Values estimated by a neural network for real and hypothetical materials (not first-principles results):

compound, symmetry, functional, saturation magnetisation μ_0M_s [T]
Co3GeBr2F6, C2/m, ML-r2SCAN, 0.008
KTlUCl6, P-31c, ML-r2SCAN+U, 0.070